Predictions of a model fitted to DFT for possibly hypothetical materials (not calculations).

formula, symmetry, theory, remark, top optical phonon [cm-1]
Mo3SO12, Fd-3m, ML-r2SCAN+U, without LO-TO splitting, 1108
C12H8ClNO5S, P-1, ML-r2SCAN+rVV10, without LO-TO splitting, 3088
InCo6SnGe2, R-3m, ML-DFT (r2SCAN), without LO-TO splitting, 303
Sr2ErIr2Ru5O21, Pm, ML-DFT (r2SCAN), without LO-TO splitting, 773
KRb7Nb7PO24, I-42d, ML-B3LYP, without LO-TO splitting, 1047
Ag2NiGeS4, P1, ML-r2SCANh, without LO-TO splitting, 386
Sr2ScO3, I4mm, ML-DFT (r2SCAN), without LO-TO splitting, 544
Ga2GeSe4, Cccm, ML-DFT (r2SCAN), without LO-TO splitting, 281
Ti4Co5As5, I-4, ML-DFT (r2SCAN), without LO-TO splitting, 325
HfCd4GeO8, P2, ML-r2SCAN+rVV10, without LO-TO splitting, 722
Sc5Pd2Rh3Au10, P4/mmm, ML-DFT (r2SCAN), without LO-TO splitting, 234
SiO(SO4), C2/c, ML-DFT (r2SCAN), without LO-TO splitting, 1276
Ba2FeO3F, P4/nmm, ML-r2SCAN+U, without LO-TO splitting, 577
KScTe2, Fdd2, ML-r2SCAN+rVV10, without LO-TO splitting, 238
LuNiS, F-43m, ML-DFT (r2SCAN), without LO-TO splitting, 276
BaSrAlTaO6, F-43m, ML-DFT (r2SCAN), without LO-TO splitting, 840
Ba4Al6O13, R32, ML-DFT (r2SCAN), without LO-TO splitting, 921
KLiCd6Te3Se4, Cc, ML-r2SCAN+rVV10, without LO-TO splitting, 300
Rb2Gd3TlSe6, P6_3/mmc, ML-r2SCAN+rVV10, without LO-TO splitting, 190
Mg2Al6GeAs2S11, I4, ML-r2SCAN+rVV10, without LO-TO splitting, 474
BaBe3Sn4O12, P2_1/m, ML-DFT (r2SCAN), without LO-TO splitting, 933
Ca6Fe9Mo3W3O32, C2/m, ML-r2SCAN+U, without LO-TO splitting, 818
NaGaB12O3, C2/m, ML-r2SCAN+rVV10, without LO-TO splitting, 1193
ScPtTi, P-62m, ML-DFT (r2SCAN), without LO-TO splitting, 280